Surrogate-model predictions for possibly hypothetical materials (not first-principles results)

ML-DD-r²SCANH with spin-orbit coupling gives BaAl(ScO3)F2 [P-62c] a DD-r2SCANH minimum direct gap minus fundamental gap of 0.062 eV.

ML-DD-r²SCANH with spin-orbit coupling predicts that lithium tetrachlorogallate [No. 82] has a DD-r2SCANH minimum direct gap minus fundamental gap of 0.009 eV.

ML-DD-r²SCANH with spin-orbit coupling gives ZnMoF5 [No. 15] a DD-r2SCANH minimum direct gap minus fundamental gap of 0.027 eV.

ML-DD-r²SCANH with spin-orbit coupling gives CsY3Al2Se6 [No. 2] a DD-r2SCANH minimum direct gap minus fundamental gap of 0.108 eV.

ML-DD-r²SCANH predicts that Na2O3 [No. 5] has a DD-r2SCANH minimum direct gap minus fundamental gap of 0.077 eV.

ML-DD-r²SCANH with spin-orbit coupling gives Bi2P4Se13 [No. 20] a DD-r2SCANH minimum direct gap minus fundamental gap of 0.053 eV.

ML-DD-r²SCANH with spin-orbit coupling gives ZrCrO5 [No. 15] a DD-r2SCANH minimum direct gap minus fundamental gap of 0.026 eV.

ML-DD-r²SCANH with spin-orbit coupling gives Rb6Zr5Cu6O17 [P-1] a DD-r2SCANH minimum direct gap minus fundamental gap of 0.023 eV.

ML-DD-r²SCANH with spin-orbit coupling gives In3AlCl6 [No. 36] a DD-r2SCANH minimum direct gap minus fundamental gap of 0.092 eV.

ML-DD-r²SCANH with spin-orbit coupling gives LiAlSnSe3S [No. 24] a DD-r2SCANH minimum direct gap minus fundamental gap of 0.059 eV.

ML-DD-r²SCANH with spin-orbit coupling predicts that Zr3TcO8 [No. 225] has a DD-r2SCANH minimum direct gap minus fundamental gap of 0.032 eV.

ML-DD-r²SCANH with spin-orbit coupling predicts that SmMoO4 [No. 14] (remark: 4f levels left out) has a DD-r2SCANH minimum direct gap minus fundamental gap of 0.069 eV.

ML-DD-r²SCANH with spin-orbit coupling predicts that AgIn(SO4)2 [No. 12] has a DD-r2SCANH minimum direct gap minus fundamental gap of 0.190 eV.

ML-DD-r²SCANH predicts that Na2S3 [Cm] has a DD-r2SCANH minimum direct gap minus fundamental gap of 0.118 eV.

ML-DD-r²SCANH with spin-orbit coupling predicts that MgCd2Tl2As2Se2S [No. 44] has a DD-r2SCANH minimum direct gap minus fundamental gap of 0.003 eV.

ML-DD-r²SCANH with spin-orbit coupling predicts that Cd7Ga8SnP8S8 [No. 1] has a DD-r2SCANH minimum direct gap minus fundamental gap of 0.044 eV.

ML-DD-r²SCANH with spin-orbit coupling predicts that Sc2Sn2O7 [No. 12] has a DD-r2SCANH minimum direct gap minus fundamental gap of 0.016 eV.

ML-DD-r²SCANH with spin-orbit coupling predicts that PbHfO4 [I41/a] has a DD-r2SCANH minimum direct gap minus fundamental gap of 0.023 eV.

ML-DD-r²SCANH with spin-orbit coupling gives YCdPTe [No. 156] a DD-r2SCANH minimum direct gap minus fundamental gap of 0.721 eV.

ML-DD-r²SCANH with spin-orbit coupling gives Sr5Sb2O2 [No. 9] a DD-r2SCANH minimum direct gap minus fundamental gap of 0.016 eV.

ML-DD-r²SCANH with spin-orbit coupling gives sodium hydride [No. 225] a DD-r2SCANH minimum direct gap minus fundamental gap of 0.702 eV.

ML-DD-r²SCANH with spin-orbit coupling predicts that RbTaB2O6 [No. 31] has a DD-r2SCANH minimum direct gap minus fundamental gap of 0.111 eV.

ML-DD-r²SCANH with spin-orbit coupling gives BaSr3In2O6Cl2 [P321] a DD-r2SCANH minimum direct gap minus fundamental gap of 0.027 eV.

ML-DD-r²SCANH with spin-orbit coupling gives LiMg2InSe4 [No. 121] a DD-r2SCANH minimum direct gap minus fundamental gap of 0.000 eV.